Machine-learning estimates for real and hypothetical materials (not first-principles results)

We ran ML-r²SCAN+rVV10 on amorphous Al0.61Ba0.39Ox (remark: a learned potential made the glass) and found that its formation energy per atom (E_form) is -3.23 eV per atom.

When monoclinic Ag8Ba4HfSi3Te8S8 (C2, no. 5) is calculated with ML-G0W0 with spin-orbit coupling, the predicted band-gap energy is 1.78 eV.

When V_O migration in orthorhombic CaCuO2 (Cmcm, no. 63) (ion charge: -2, path: the easiest) is calculated with ML-r²SCAN on a learned potential's paths, the migration barrier is 1.04 eV.

We ran ML-r²SCAN with HSE06 band edges on a missing Cu atom in orthorhombic YCuS2 (Pnma, no. 62) (remark: further charges may be stable) and found that its E(0/-1) - E_VBM is 0.08 eV.

When V3Ag3Sb4TeS8 (R3) is calculated with ML-HSE06, the predicted band-gap energy is 1.17 eV.

When orthorhombic AgAsSe3 (Pna21, no. 33) is calculated with ML-r²SCAN+rVV10, the effective mass (holes) is 1.42 m_e.

We ran ML-HSE06 on orthorhombic Ag2GaAlO4 (Amm2, no. 38) and found that its predicted band-gap energy is 2.11 eV.

When monoclinic AgIn2AsTe2 (Cm, no. 8) is calculated with ML-HSE06, the predicted band-gap energy is 0.48 eV.

We ran ML-r²SCAN on amorphous La67Si28Zr5 oxide (remark: a learned potential made the glass) and found that its static relative permittivity εr is 19.4.

We ran ML-r²SCAN+rVV10 on amorphous Al63Sr17Ba13Ca7 oxynitride with 29% N (remark: a learned potential made the glass) and found that its modulus of elasticity in tension is 100 GPa.

We ran ML-r²SCAN+rVV10 on 1L MoSe2/NbS2 and found that its unrelaxed interfacial cleavage energy is 0.36 J m⁻².

When orthorhombic SrNpVO6 (Cmmm, no. 65) is calculated with ML-r²SCAN, the me* is 3.4 m_e.

We ran ML-r²SCAN on Fr2PtSb2 (Cmcm) and found that its bulk modulus is 14.8 GPa.

We ran ML-r²SCAN+rVV10 on orthorhombic ThBi2 (Pnma, no. 62) and found that its predicted band-gap energy is 0.00 eV.

When amorphous As–Se–S (2 at.% As, 91 at.% Se and 7 at.% S) is calculated with ML-r²SCAN with HSE06's shift (remark: a learned potential made the glass; this method failed a lab check), the predicted Tauc gap energy ET is 1.50 eV.

We ran ML-r²SCAN+rVV10 with HSE06 band edges on 1L SnO/Al (110) (remark: this method failed a lab check) and found that its n-type Schottky barrier height is 1.63 eV.